Surrogate-model predictions for known or invented materials

Ge2O13RhV3 [P321, No. 150] / ML-r²SCAN / vibrational free energy at 200 K: 68 meV atom⁻¹
Gd7Ti8O26 [P1] / ML-r2SCAN+U / vibrational free energy at 200 K: 53 meV atom⁻¹
AtCl2CsCu2 [P2_1/m, No. 11] / ML-r2SCAN+rVV10 / vibrational free energy at 200 K: -24 meV atom⁻¹
Al6B6BaBr2O24Si3 [P3m1, No. 156] / ML-r²SCAN / vibrational free energy at 200 K: 99 meV atom⁻¹
CaMg(CO3)2 [R-3] / ML-r²SCAN / vibrational free energy at 200 K: 99 meV atom⁻¹
AuBr4Na [P2_1/c, No. 14] / ML-r2SCAN+rVV10 / vibrational free energy at 200 K: -18 meV atom⁻¹
Ir3Nb4Pd2Ta6 [P-6m2, No. 187] / ML-r²SCAN / vibrational free energy at 200 K: 2 meV atom⁻¹
Ba10Sc2Ga3O15F5 [Pmmm] / ML-r²SCAN / vibrational free energy at 200 K: 28 meV atom⁻¹
In2Mn3Te9Ti3 [Im-3m, No. 229] / ML-r2SCAN+rVV10 / vibrational free energy at 200 K: -16 meV atom⁻¹
CuSc5Se8 [F-43m, No. 216] / ML-r²SCAN / vibrational free energy at 200 K: 5 meV atom⁻¹
F5MnNb [C2/c, No. 15] / ML-r2SCAN+U / vibrational free energy at 200 K: 29 meV atom⁻¹
Ga3O3N [R-3m] / ML-r²SCAN / vibrational free energy at 200 K: 64 meV atom⁻¹
Ba2AlRuO6 [Fm-3m] / ML-r²SCAN / vibrational free energy at 200 K: 50 meV atom⁻¹
CoBi2Te2O4F12 [P-1] / ML-r2SCAN+U+rVV10 / vibrational free energy at 200 K: 34 meV atom⁻¹
Ba4Rh3ZrO12 [R-3m] / ML-r²SCAN / vibrational free energy at 200 K: 42 meV atom⁻¹
LiMnO2Rb [C2/m, No. 12] / ML-r2SCAN+U / vibrational free energy at 200 K: 37 meV atom⁻¹
Na8YHg2I11 [P21/m] / ML-r2SCAN+rVV10 / vibrational free energy at 200 K: -31 meV atom⁻¹
BBaNi4 [P6/mmm, No. 191] / ML-r²SCAN / vibrational free energy at 200 K: 21 meV atom⁻¹
Hf4IrS6Te3 [R-3m, No. 166] / ML-r2SCAN+rVV10 / vibrational free energy at 200 K: 9 meV atom⁻¹
Cd2O12SrY6 [P-6, No. 174] / ML-r²SCAN / vibrational free energy at 200 K: 40 meV atom⁻¹
Li3O32P8Sm2W3 [R-3, No. 148] / ML-r²SCAN / vibrational free energy at 200 K: 81 meV atom⁻¹
In3PdSr [Cmcm, No. 63] / ML-r²SCAN / vibrational free energy at 200 K: -19 meV atom⁻¹
CaMoS4 [I41/a] / ML-r²SCAN / vibrational free energy at 200 K: 21 meV atom⁻¹
Cd5OS4 [P-1, No. 2] / ML-r²SCAN / vibrational free energy at 200 K: 6 meV atom⁻¹
Ag2O2SeSn [Cmc2_1, No. 36] / ML-r2SCAN+rVV10 / vibrational free energy at 200 K: 8 meV atom⁻¹
BaThP2S8 [P42/mbc] / ML-r2SCAN+rVV10 / vibrational free energy at 200 K: 25 meV atom⁻¹
Ta2FeGe2 [P4/mbm] / ML-r²SCAN / vibrational free energy at 200 K: 13 meV atom⁻¹
La2Sr [Imma, No. 74] / ML-r²SCAN / vibrational free energy at 200 K: -35 meV atom⁻¹
CaO2Ra [Pnma, No. 62] / ML-r²SCAN / vibrational free energy at 200 K: 22 meV atom⁻¹
Br2S3SnSr2 [R3c, No. 161] / ML-r²SCAN / vibrational free energy at 200 K: -3 meV atom⁻¹
IrMg [Pm-3m, No. 221] / ML-r²SCAN / vibrational free energy at 200 K: 15 meV atom⁻¹
Mg12Cd7Te17S2 [R3] / ML-r²SCAN / vibrational free energy at 200 K: -7 meV atom⁻¹